Throughout this document, values are a machine-learned model's estimates of what the named functional would produce, not calculations or measurements. Some random noise has been added.

The predicted interface segregation energy (referenced to the dopant inside the semiconductor, negative if the best interface site attracts it) for one Ga atom in place of a host Si atom at the plane of contact between Sr5Ge3 and SiGe(001) (remark: an idealized interface), using ML-estimated r2SCAN, is -0.92 eV.
Q: What is the ML-estimated r2SCAN interfacial work of separation (both surfaces relaxed, impurity retained by the one that binds it more strongly) for the Al(111)/β-silicon nitride-type Si3N4(10-10) interface after the addition of 7.9 B atoms per square nanometre (remark: not checked against measurements)? A: about 2.0 J/m2.
For the Rh(001)/corundum-type Ga2O3(11-20) junction incorporating B impurities at 1.3e15 cm⁻² (remark: this method failed a lab check: a work of adhesion's change between two substrates), the relaxed work of separation (impurity left on the energetically preferred surface) expected from ML-estimated r2SCAN+rVV10 is about 2.6 J/m².
Result for Pd(111) deposited over Ti at an areal density of 5.4 nm^-2 on Ti-ended TiB2(0001) (aluminium diboride structure) (remark: this method has passed no lab check, and failed one on pairs that react), ML-estimated r2SCAN+rVV10 level, relaxed separation work: 3.9 J/m2.
Checked the ML-estimated HSE06 binding energy (separated minus paired, all defects neutral) for a single O adatom and a single Si atom replacing Mo on neighbouring sites in monolayer MoS2 and got about 1.1 eV.
